ML estimates for real and hypothetical materials:

We ran ML-r2SCAN with HSE06 band edges on Li on Cd's site in MgCdSi2P4 (I-4) (in the growth that favours it most) (remark: further charges may be stable) and found that its formation energy for EF in the middle of the band gap is 0.47 eV.
When the InGaAs (In fraction 0.6875)/In₀.₁₂₅Ga₀.₈₇₅As₀.₅Sb₀.₅ heterojunction, (001) orientation, at the in-plane lattice constant of InP is calculated with ML-HSE06+SOC (remark: this method failed a lab check), the valence band offset (first layer relative to the second layer) is -0.37 eV.
We ran ML-HSE06+SOC on the ZnCdSe (Zn fraction 0.0625)/In₀.₆₈₇₅Al₀.₁₂₅Ga₀.₁₈₇₅As₀.₁₈₇₅P₀.₈₁₂₅ heterojunction, (110) orientation, at the in-plane lattice constant of InP (remark: this method failed a lab check) and found that its valence band offset (first layer relative to the second layer) is -0.35 eV.
When an AgZn/SiGe(110) Schottky junction is calculated with ML-r2SCAN, the interfacial energy is 0.87 J/m².
We ran ML-r2SCAN on the (001) surface of ordered Sr₂Hf₁.₅Ti₁.₅O₈ (C2) and found that its surface formation energy is 1.23 J/m².
When Li2LuGe2SbF12 (P3) is calculated with ML-r2SCAN, the ion-clamped dielectric constant (r²SCAN) is 2.61.
We ran ML-r2SCAN+rVV10 with HSE06 band edges on Im-3m V(110) on Pnnm OsAs2(010) (remark: this method failed a lab check) and found that its Schottky barrier Φn is 0.12 eV.
When the (011̄2) surface of rubidium calcium chromium oxide (Rb₂CaCr₂O₈) (R3̄m) is calculated with ML-r2SCAN, the surface formation energy is 0.34 J/m².